Q: What does ML-r²SCAN with spin–orbit coupling give for RbSn2F5 (space group I4/mcm)?
A: The conduction-band spin splitting is 0.0 meV.

Q: What does ML-r²SCAN with spin–orbit coupling give for K3ScSb2 (space group Ibam)?
A: The conduction-band spin splitting is 0.0 meV.